These calculated values have been blurred a little, so none is exact

m-ZrO2, O vacancy beside substitutional Al on the Zr sublattice / approximate HSE06 / thermodynamic charge transition level (+1/0) from the valence band: 4.52 eV
alpha-quartz SiO2, substitutional Mg on the Si sublattice beside substitutional Ge on the Si sublattice / approximate HSE06 / transition level for -1/-2 relative to the VBM: 3.04 eV